Surrogate-model predictions

| Formula | Theory | Remark | Work per unit area to separate the interface into two free surfaces [J/m2] |
|---|---|---|---|
| hexagonal ZnS (0001)A covered by tetragonal CuMnAs (100) | ML-r²SCAN+rVV10 | this method failed a lab check: work of separation | 1.3 |